Neutral v$_\text{Te}$ in Cu$_{3}$VTe$_{2}$S$_{2}$ (space group Cmm2, orthorhombic) (μ_Te at the Te-rich limit) was studied in ML-r2SCAN+rVV10, where its formation enthalpy equals 3.1 eV.
ScRu$_{15}$Pt$_{40}$ (space group P1, triclinic) was studied in ML-r2SCAN meta-GGA, where its shear modulus equals 99 GPa.
Within ML-DFT (PBEsol), the (021) face of Al$_{3}$B$_{3}$O (space group C2/m, monoclinic) is found to have a surface formation energy of 1.6 J/m².
Al$_\text{Be}$ in Cd$_{3}$BeSe$_{4}$ (space group P$\bar{4}$3m, cubic) (growth conditions giving the lowest defect formation energy) was studied in ML-r2SCAN+rVV10 with HSE06 band edges (remark: further charges may be stable), where its defect formation energy with E$_{F}$ halfway between the VBM and CBM equals -0.7 eV.
Within ML-DD-r2SCANH with spin-orbit coupling, LiAl4BO8 (space group I222) is found to have an estimated energy gap of 9.7 eV.
Within ML-r2SCAN+rVV10 with HSE06 band edges, a PtSn(10$\bar{1}$1) (P6$_{3}$/mmc)/copper aluminum oxide (11$\bar{2}$0) (R$\bar{3}$m) stack (remark: this method failed a lab check) is found to have an electron barrier height of 2.0 eV.
Within ML-r2SCAN with hybrid band edges, the In$_{0.7}$B$_{0.3}$O$_{1.09}$N$_{0.27}$/4H-SiC interface (remark: a learned potential made the glass; this method failed a lab check) is found to have a conduction band lineup (In$_{0.7}$B$_{0.3}$O$_{1.09}$N$_{0.27}$ measured from 4H-SiC) of -1.7 eV.
Within ML-r2SCAN meta-GGA, TiHfCa2 (space group P4/mmm) is found to have a plasma energy of 2.5 eV.
Within ML-HSE06+SOC, Cd0.25Mg0.75S0.5625Te0.4375/In0.5Ga0.5As on GaSb(110) (remark: this method failed a lab check) is found to have a conduction band lineup (In$_{0.5}$Ga$_{0.5}$As measured from Cd$_{0.25}$Mg$_{0.75}$S$_{0.5625}$Te$_{0.4375}$) of -1.2 eV.
CaGa$_{12}$O$_{19}$ (space group P6$_{3}$mc, hexagonal) was studied in ML-DD-r2SCANH with spin-orbit coupling, where its estimated energy gap equals 5.2 eV.
Within ML-r2SCAN meta-GGA, Pb2ZrSiO6 (space group I4mm) is found to have an estimated energy gap of 2.8 eV.
amorphous SnO$_{2}$-MgO-ZnO-HfO$_{2}$ (15 mol% MgO, 13 mol% ZnO and 5 mol% HfO$_{2}$, balance SnO$_{2}$) was studied in ML-r2SCAN+rVV10 (remark: a learned potential made the glass), where its volumetric mass density equals 6.3 g/cm^3.
ordered AlAs$_{0.25}$P$_{0.75}$ (space group Pmn2$_{1}$, orthorhombic) was studied in ML-r2SCAN+rVV10, where its directionally averaged lattice thermal conductivity κ$_{l}$ at 300 K for a monoisotopic composition (Peierls–Boltzmann equation, r2SCAN) equals 51 W/m-K.
GdIrTaO$_{6}$ (space group P312, trigonal) was studied in ML-PBE0, where its electronic dielectric constant equals 4.9.
amorphous Si77Y20B3 oxide was studied in ML-r2SCAN+rVV10 (remark: a learned potential made the glass), where its E-modulus equals 70 GPa.
Within ML-r2SCAN meta-GGA, MgCo$_{4}$Al (space group P$\bar{6}$m2, hexagonal) is found to have a bulk modulus B of 139 GPa.
Within ML-HSE06+SOC, an Al$_{0.3125}$Ga$_{0.6875}$As$_{0.9375}$P$_{0.0625}$/AlAsP (P content 18.75%) heterostructure grown on Ge(001) (remark: this method failed a lab check) is found to have a conduction band lineup (AlAs$_{0.8125}$P$_{0.1875}$ measured from Al$_{0.3125}$Ga$_{0.6875}$As$_{0.9375}$P$_{0.0625}$) of -0.3 eV.
Within ML-r2SCAN+rVV10, a film of palladium(001) on ilmenite-structured zinc metatitanate (10$\bar{1}$4) (remark: this method failed a lab check) is found to have a reversible work per unit area to separate the interface into two free surfaces of 1.3 J/m².
Within ML-HSE06 hybrid DFT, In3TeCl8 (space group C222) is found to have an estimated energy gap of 1.3 eV.
Within ML-r2SCAN meta-GGA, barium dissolved at low concentration in β-tungsten is found to have a dissolution energy from the elemental solute of 7.4 eV.
Within ML-r2SCAN meta-GGA, the (0001) face of CsBi$_{2}$Pb$_{2}$AuS$_{6}$ (space group R3m, rhombohedral) is found to have a surface formation energy of 0.2 J/m².
Within ML-r2SCAN with HSE06 band edges, an YNi$_{3}$ contact to SiGe(110) (remark: this method failed a lab check) is found to have an electron barrier height of 0.6 eV.
CsRbLuPo2Au (space group P-1) was studied in ML-r2SCAN+rVV10, where its hole mass equals 1.1 m0.
Within ML-HSE06 hybrid DFT, Na$_{5}$LiV$_{8}$Cl$_{24}$ (space group Pmm2, orthorhombic) is found to have an estimated energy gap of 0.6 eV.